{"compound": "amorphous Zr0.9Si0.1O2/InAs stack", "method": "ML-r2SCAN with hybrid band edges", "remark": "a learned potential made the glass; this method failed a lab check", "CBM of the insulator relative to the semiconductor [eV]": 3.02}
{"compound": "glassy 60.2Sc2O3–30.5SiO2–9.3Al2O3 (mol%)", "method": "ML-DFT-r2SCAN", "remark": "a learned potential made the glass", "formation energy E_f [eV atom⁻¹]": -3.43}
{"compound": "cubic Ca3BiC(310)", "space_group": "Pm-3m, #221", "method": "ML-r2SCAN+rVV10", "workfunction [eV]": 2.82}
{"compound": "hexagonal LaZrRh4(21-30)", "space_group": "P63mc, #186", "method": "ML-DFT-r2SCAN", "surface formation energy [J/m²]": 1.80}
{"compound": "tetragonal La8Ir5Ag", "space_group": "I-4, #82", "method": "ML-DFT-r2SCAN", "enthalpy of formation [eV atom⁻¹]": -0.70}
{"compound": "hexagonal Ca4Mg3Al5(10-11)", "space_group": "P63/mmc, #194", "method": "ML-r2SCAN+rVV10", "surface formation energy [J/m²]": 0.96}
{"compound": "amorphous Sc0.6Al0.4O0.91N0.39/1L WS2 stack", "method": "ML-r2SCAN with hybrid band edges", "remark": "a learned potential made the glass; this method failed a lab check", "CBM of the insulator relative to the semiconductor [eV]": 2.01}
{"compound": "trigonal ZrS2(0001) on top of LiPrS2(0001) [R-3m]", "method": "ML-r2SCAN+rVV10 with HSE06 band edges", "remark": "4f levels left out", "VBM of the film relative to the substrate [eV]": -1.12}
{"compound": "glassy 65.2In2O3–13.4Al2O3–21.4GeO2 (mol%)", "method": "ML-r2SCAN+rVV10", "remark": "a learned potential made the glass", "mass density [g/cm3]": 6.14}
{"compound": "tetragonal triniobium octabromide", "space_group": "I41md, #109", "method": "ML-r2SCAN+rVV10", "remark": "without LO-TO splitting", "highest-frequency Γ mode without LO–TO splitting [cm^-1]": 304}
{"compound": "monoclinic Cr2Zr4O11", "space_group": "P21/c, #14", "method": "ML-r2SCAN+U", "G [GPa]": 96}
{"compound": "Ag2BeSnS4", "space_group": "I-4", "system": "Co on Sn's site, in the growth that favours it most", "method": "ML-r2SCAN with HSE06 band edges", "remark": "further charges may be stable", "formation energy (E_F = E_g/2) [eV]": 1.14}
{"compound": "Fe4B5Al10", "space_group": "I4/m", "method": "ML-DFT-PBEsol", "G [GPa]": 103}
{"compound": "1L GaSe contacted by Sb(01-12)", "method": "ML-r2SCAN+rVV10 with HSE06 band edges", "remark": "this method failed a lab check", "Schottky barrier height for electrons [eV]": 0.86}
{"compound": "tetragonal Sr3P6O6N8", "space_group": "P4122, #91", "system": "Br-on-O substitution", "method": "ML-r2SCAN with HSE06 band edges", "remark": "further charges may be stable", "charge-state transition level (+/0) referenced to the VBM [eV]": 3.22}
{"compound": "AuGa/InGaAs2(001) Schottky contact", "method": "ML-r2SCAN with HSE06 band edges", "remark": "this method failed a lab check", "Schottky barrier height for electrons [eV]": 0.05}
{"compound": "trigonal Ba3ZnTiMoO9", "space_group": "P3m1, #156", "method": "ML-r2SCANh", "ε_inf": 4.61}
{"compound": "tetragonal Tl6SBr4", "space_group": "P4/mnc, #128", "method": "ML-r2SCAN+rVV10", "enthalpy of formation [eV atom⁻¹]": -0.80}
{"compound": "hexagonal K3CoO3", "space_group": "P63/m, #176", "method": "ML-r2SCAN+U", "enthalpy of formation [eV atom⁻¹]": -1.46}
{"compound": "Na2W7", "space_group": "R-3m", "method": "ML-DFT-r2SCAN", "K_0 [GPa]": 84}
{"compound": "amorphous Ta51N49", "method": "ML-DFT-r2SCAN", "remark": "a learned potential made the glass", "ΔE_f [eV atom⁻¹]": -0.86}
{"compound": "monoclinic TcSb(AsO4)2", "space_group": "C2/m, #12", "method": "ML-DFT-r2SCAN", "enthalpy of formation [eV atom⁻¹]": -1.29}
{"compound": "Mg0.3125Zn0.6875O–Cd0.25Zn0.75O heterointerface, strained to ZnO (10−10)", "method": "ML-HSE06+SOC", "remark": "this method failed a lab check", "CBM of the second layer relative to the first layer [eV]": -0.90}
{"compound": "Ce(001) on BaO(001) (rock salt structure)", "method": "ML-r2SCAN+rVV10 with HSE06 band edges", "Schottky barrier height for electrons [eV]": -0.05}